ML-r2SCAN+rVV10 gives amorphous Ag72Al28 oxide (remark: a learned potential made the glass) a formation energy relative to the pure elements of -1.48 eV atom⁻¹.
ML-r2SCAN+rVV10 gives a-SiS (atomic ratio Si:S = 27:73) (remark: a learned potential made the glass) a formation energy relative to the pure elements of -0.53 eV atom⁻¹.